P63/mmc Sc2O2S(0001) on P-3m1 Mg3Sb2(0001), fit 2 / ML-r2SCAN+rVV10 with HSE06 band edges / hole barrier from Sc2O2S into Mg3Sb2 -2.71 eV
W3Fe7Si2 (P3m1) / ML-r2SCAN meta-GGA / compression modulus 217 GPa
Fe(110) on top of NaCl(001) / ML-r2SCAN+rVV10 with HSE06 band edges / Schottky barrier Φn 2.46 eV
a-Ag0.22Sb0.46Te0.32 / ML-r2SCAN+rVV10 (remark: a learned potential made the glass) / gravimetric density 6.71 g/cm³
Fe0.6Zr0.24B0.16 metallic glass / ML-r2SCAN meta-GGA (remark: a learned potential made the glass) / gravimetric density 7.09 g/cm³
GdNiB2SeO4 (P-1) / ML-r2SCAN meta-GGA / hole effective mass mp* 2.07 m_0
Ca2(PO4)Cl (Pbcm) / ML-r2SCAN meta-GGA (remark: without LO-TO splitting) / maximum zone-center phonon frequency (no LO-TO splitting) 1118 cm^-1
Sc4MoN5 (R-3m), N migration by the interstitial mechanism, path: the easiest / ML-r2SCAN on a learned potential's paths / E_mig 1.48 eV
InSbO3 (R-3) / ML-r2SCAN+rVV10 / hole effective mass mp* 1.48 m_0
C20F12Cl2HgP2 (P2/c) / ML-r2SCAN+rVV10 / average electron effective mass 2.41 m_0
interface between Ru2B3 and c-BN(110) / ML-r2SCAN with HSE06 band edges (remark: this method failed a lab check) / Schottky barrier Φn 2.83 eV
F-43m AlSb(110) on Fm-3m MgSe(100) / ML-r2SCAN+rVV10 (remark: this method failed a lab check) / work of separation W_sep 0.31 J/m^2